# Surrogate-model predictions for real and hypothetical materials (not calculations)

LiAlSeS (space group Cc, no. 9), vacant sulfur site (VS) by ML-hybrid DFT (HSE06) (remark: further charges may be stable) → E(-/0) - E$_{VBM}$ 3.85 eV
(210) TlScP$_{2}$S$_{6}$ surface (space group Fdd2, no. 43) by an ML model of the study of adsorption in HSE06+D4 (starting from r²SCAN's structures) → ΔE$_{ads}$(CO) at the HSE06-D4 level -0.49 eV
P2/c YTaO4(11-1) on R-3m RbYS2(10-14) by ML-r²SCAN+rVV10 with HSE06 band edges → barrier height for holes going from YTaO$_{4}$ to RbYS$_{2}$ -2.24 eV
Ru (space group P6$_{3}$/mmc, no. 194), dilute Au solute by ML-DFT (r2SCAN) → enthalpy of dissolution of the solute from its elemental form 1.45 eV
PrPdGa (space group Pnma, no. 62) by ML-DFT (r2SCAN) → modulus of elasticity in shear 22.5 GPa
Bi$_{2}$AlO$_{5}$ (space group C2/c, no. 15) by ML-DFT (r2SCAN) (remark: without LO-TO splitting) → highest phonon wavenumber at q = 0 (without LO–TO splitting) 753 1/cm
cubic SrMg (110) on cubic Ge (110) by ML-r²SCAN+rVV10 with HSE06 band edges (remark: this method failed a lab check) → E$_{c}$ − E$_{F}$ at the interface 0.61 eV
Y6UO12 (space group R-3) by ML-DFT (r2SCAN) → effective mass of holes 4.5 m₀
Fe(H$_{2}$TiO$_{2}$)$_{3}$ (space group R-3, no. 148) by ML-hybrid DFT (HSE06) → estimated band gap 1.70 eV
(100) RhPd$_{3}$S$_{4}$ surface (space group Pm-3n, no. 223) by ML-DFT (r2SCAN) → workfunction 5.24 eV
V$_{3}$Ge on top of In$_{2}$AsP (001) by ML-DFT (r2SCAN) → energy per unit interface area 0.44 J/m2
a-Fe$_{70}$B$_{24}$C$_{6}$ by ML-DFT (r2SCAN) (remark: a learned potential made the glass) → ΔE$_{f}$ 0.05 eV atom⁻¹
face-centered cubic Ag (110) on SrNd$_{2}$O$_{4}$ (001) [Pnma] by ML-r²SCAN+rVV10 with HSE06 band edges (remark: this method failed a lab check; 4f levels left out) → E$_{c}$ − E$_{F}$ at the interface 1.87 eV
GaGeO (space group P4/nmm, no. 129) by ML-DFT (r2SCAN) → modulus of elasticity in shear 38.3 GPa
MnF$_{2}$ (space group P4$_{2}$/mnm, no. 136), vacant fluorine site (VF) by ML-DD-RSH-CAM (remark: further charges may be stable) → E(-/0) - E$_{VBM}$ 6.11 eV
cubic KCl (110)/pyrite-type RuTe$_{2}$ (111), coincidence cell 2 by ML-r²SCAN+rVV10 with HSE06 band edges → barrier height for holes going from KCl to RuTe$_{2}$ -2.43 eV
CsZnH3 (space group C2/c) by ML-DD-r²SCANH with spin-orbit coupling → estimated band gap 6.43 eV
crystalline Rh$_{3}$Si gate on ZrO$_{2}$, with 2 O/nm² at the interface by ML-DFT (r2SCAN) (remark: a learned potential made the glass; this method failed a lab check) → Φ$_{m}$,eff 4.85 eV
AsO(PO$_{4}$) (space group P4/n, no. 85), (001) surface plane, from the bulk band edges by ML-r²SCAN+rVV10 → VBM depth below vacuum 9.83 eV
PdSn$_{4}$ on top of AlGaSb$_{2}$ (001) by ML-r²SCAN with HSE06 band edges (remark: this method failed a lab check) → E$_{c}$ − E$_{F}$ at the interface 0.49 eV
Rh (111)/diamond-structured C (111) interface by ML-r²SCAN+rVV10 with HSE06 band edges → E$_{c}$ − E$_{F}$ at the interface 4.01 eV
(118) Ba$_{3}$In$_{2}$S$_{5}$F$_{2}$ surface (space group I4/mmm, no. 139) by ML-DFT (r2SCAN) → surface energy γ 0.50 J/m2
Y4Al2O9 (space group P21/c), interstitial Y by ML-r²SCAN with HSE06 band edges (remark: further charges may be stable) → E(-/0) - E$_{VBM}$ 5.56 eV
BaCdGa4O8 (space group P-31m), (0001) surface, from the bulk band edges by ML-r²SCAN+U → VBM depth below vacuum 5.85 eV